Wherever a method is named below, the value is a machine-learned estimate of what it would give, not a calculation or measurement. Some random noise has been added.

ML-estimated HSE06 predicts the binding energy (neutral pair relative to its separate neutral parts, positive if bound) for interstitial Fe and C occupying one Ge site in adjacent positions in the SiGe, ordered as zinc blende (the real alloy is random) lattice to be about 0.7 eV.
For a system consisting of the nearest-neighbour pair of a single Ca atom replacing Si and an interstitial C atom in Si, the ML-estimated HSE06 pair binding strength (energy by which the neutral pair lies below its separate neutral constituents) is 2.4 eV.
Checked the ML-estimated HSE06 binding energy (drop in energy from two distant neutral defects to one neutral pair) for one Au atom in an interstitial position and Ta at a site normally held by Si side by side in silicon and got 3.3 eV.
We report the ML-estimated HSE06 trapping energy (energy released when the neutral cluster binds one more neutral interstitial) for an interstitial Hf atom held at a cluster of four C substituted next to a vacancy in Si (Fd-3m) as 5.5 eV.
For a pair of adjacent defects in SiGe, ordered as zinc blende (the real alloy is random) comprising substitutional P on the Si site and C on the Si sublattice, the neutral-state binding energy at the ML-estimated HSE06 level of theory is about 0.04 eV.
For the pairwise binding energy of the Cr_Ge substitutional defect adjacent to one Ca atom in place of a host Ge atom in SiGe, ordered as zinc blende (the real alloy is random) (remark: all defects neutral), ML-estimated HSE06 yields 1.2 eV.
Result for a complex of one vacancy and three B on adjoining lattice sites in Ge (Fd-3m) after capturing the Pd interstitial, ML-estimated HSE06 level, trapping energy (energy released when the neutral cluster binds one more neutral interstitial): 3.5 eV.
Here the sequential binding energy (energy with which the preformed neutral cluster holds one further neutral interstitial) for an extra H atom between lattice sites trapped by a complex of one vacancy and three C on adjoining lattice sites in Si (Fd-3m) is given by ML-estimated HSE06 as 3.5 eV.
The ML-estimated HSE06 functional places the binding energy (neutral pair relative to its separate neutral parts, positive if bound) for Ge containing S at a site normally held by Ge and Na at a site normally held by Ge as nearest neighbours at 3.06 eV.
We consider a defect pair in Si (Fd-3m) with the Hf_i defect next to Se substituting for Si, for which the ML-estimated HSE06 neutral complex binding energy is 1.0 eV.
ML-estimated HSE06 interstitial binding energy (relative to the existing neutral cluster and a distant neutral interstitial, positive if bound) for the complex formed when one Cl atom in an interstitial position joins the dopant-decorated vacancy N3V in germanium: 4.5 eV.
Turning to a vacancy with two Mg on neighbouring lattice sites in germanium after capturing O at an interstitial site, the ML-estimated HSE06 neutral-interstitial binding energy amounts to 2.9 eV.
Note on Na at an interstitial site trapped by a dopant-vacancy complex of composition Zn2V in silicon: incremental binding energy (separate cluster and interstitial minus the combined complex, all neutral) with ML-estimated HSE06 is 2.56 eV.
